Properties predicted by machine learning for real and hypothetical materials (not simulated directly)

Calculations on a (010) slab of Ho6B4Mo3O24 in P-1, #2 (from the bulk band edges) with ML-DFT-r2SCAN (remark: 4f levels left out) yield an ionization energy of 7.6 eV.

Calculations on a (010) slab of ZnMo3O8 in Iba2, #45 (from the bulk band edges) with ML-r2SCAN+U yield an ionization energy of 6.4 eV.

Calculations on a (010) slab of Gd7YGa8O24 in Cm, #8 (from the bulk band edges) with ML-DFT-r2SCAN yield an ionization energy of 6.1 eV.

Calculations on a (213) slab of Sr3Sc2O6 in I4/mmm, #139 (from the bulk band edges) with ML-DFT-r2SCAN yield an ionization energy of 3.9 eV.

Calculations on a (110) slab of NaScGe2O6 pyroxene (from the bulk band edges) with ML-DFT-r2SCAN yield an ionization energy of 7.7 eV.

Calculations on the (010) surface of Fe2SnSeO8 in Cmmm (from the bulk band edges) with ML-DFT-r2SCAN yield an ionization energy of 7.7 eV.

Calculations on a (11-20) slab of Ga6H3WO14 in R-3, #148 (from the bulk band edges) with ML-DFT-r2SCAN yield an ionization energy of 6.4 eV.

Calculations on a (11-20) slab of NiPtF6 in R-3, #148 (from the bulk band edges) with ML-DFT-HSE06 yield an ionization energy of 10.5 eV.